Machine-learning estimates, not calculations

Calculations on NiB(010) on top of AlP(110) with surrogate r2SCAN+rVV10 (remark: this method failed a lab check: work of separation) yield a work of separation of 1.47 J/m².
Calculations on PrMg2(110) on top of FeRh(100) with surrogate r2SCAN+rVV10 yield a work of separation of 3.09 J/m².
With surrogate r2SCAN+rVV10, we obtain for Ni3S2(10-11) on top of AuSn4(010) a work of separation of 0.9 J/m².
Calculations on BaSiO3(001) on top of PtF4(010) with surrogate r2SCAN+rVV10 yield a work of separation of 0.67 J/m².